| Crystal | Symmetry | Case | Functional | Remark | Result |
|---|---|---|---|---|---|
| amorphous La60Fe40 oxynitride with 40% N | - | - | ML-hybrid DFT (HSE06) | a learned potential made the glass | predicted bandgap with tail states 3.3 eV |
| BaCa2Si3O9 | P-1 | Tl_Ba | ML-r2SCAN with HSE06 band edges | further charges may be stable | trap level E_t − E_v (0/-) 2.7 eV |
| CsCuAmS3 | Cmcm | - | ML-hybrid DFT (HSE06) | - | predicted band-gap energy 0.1 eV |
| MgZn7S8 | P21/c | - | ML-DFT (r2SCAN) | - | mean linear CTE at 300 K 7 ×10⁻⁶ K⁻¹ |
| Sr6Mg2BeTe9 | C2/m | - | ML-r2SCAN+rVV10 | - | m_e* 0.5 m0 |
| SrMgZn2F8 | P21/c | (011) surface | ML-DFT (r2SCAN) | - | surface energy per unit area 0.6 J m-2 |
| Ca2HfSnN4 | I41md | (112) facet | ML-r2SCAN+rVV10 | - | ionization potential (IP) 3.8 eV |
| hafnium aluminum zinc oxide glass (Hf0.46Al0.41Zn0.13O1.665) | - | - | ML-r2SCAN with HSE06's shift | a learned potential made the glass; this method failed a lab check | predicted Tauc optical gap 5.5 eV |
| La2Cu2O2TeS | P2/c | - | ML-DFT (r2SCAN) | - | compression modulus 80 GPa |
| Pt6B | Cmcm | - | ML-DFT (r2SCAN) | - | formation energy from the elements -0.1 eV/atom |
| BaNi5Si2 | Immm | - | ML-DFT (r2SCAN) | - | intraband plasma frequency 3.5 eV |
| Sr2BiInO6 | P21/c | - | ML-r2SCAN+rVV10 | - | formation energy from the elements -2.2 eV/atom |